rhombohedral Sc₃TbS₆ (space group R-3, No. 148) / ML-hybrid DFT (HSE06) / index of refraction (n): 2.45
Ca3Si2GeO9 (space group C2/m) / ML-r²SCAN, of the electrons alone, at long wavelengths / index of refraction (n): 1.77